Machine-learning estimates for materials that may not exist:

With ML-r2SCAN+rVV10, we obtain for the TmMg(110)/CuInTe₂(110) interface (remark: this method failed a lab check) a work of separation of 1.81 J m-2.

Calculations on the (100) facet of SrY₃TeMo₂O₁₀ (Ama2, orthorhombic) with ML-r2SCAN yield a valence band maximum below the vacuum level of 3.69 eV.